According to ML-RPBE, the (11-22) surface of LaNdAl6 in P-6m2 has an OH adsorption energy (RPBE) of -1.4 eV.

According to ML-r2SCAN meta-GGA, TiW2O6 in P-31m has a ΔE_f of -2.4 eV atom⁻¹.